Properties predicted by machine learning for known or invented materials (not calculations)

CrB-type NiB(010)/tetragonal TiAl3(112) interface; ML-r2SCAN+rVV10 (remark: this method failed a lab check); work of separation 3.13 J/m²
rhombohedral KNdS2(0001)/orthorhombic BaPdS2(110) interface; ML-r2SCAN+rVV10 (remark: this method failed a lab check); work of separation 0.65 J/m²
rhombohedral CaSnF6(01-12)/cubic PrN(100) interface; ML-r2SCAN+rVV10 (remark: this method failed a lab check); work of separation 0.64 J/m²
cubic YPt3(100)/hexagonal Na3As(0001) interface; ML-r2SCAN+rVV10 (remark: this method failed a lab check); work of separation 1.60 J/m²
α-Pt2Si(112)/orthorhombic YF3(010) interface; ML-r2SCAN+rVV10 (remark: this method failed a lab check); work of separation 0.40 J/m²
Cmcm ScSi(111) on P4/nmm Bi2OS2(001); ML-r2SCAN+rVV10 (remark: this method failed a lab check); work of separation 1.04 J/m²
Fm-3m ScSe(100) on P4/mmm FePt(101); ML-r2SCAN+rVV10 (remark: this method failed a lab check); work of separation 2.19 J/m²
tetragonal Ta5Ge3(110)/rhombohedral Al2O3(01-12) interface; ML-r2SCAN+rVV10 (remark: this method failed a lab check); work of separation 1.97 J/m²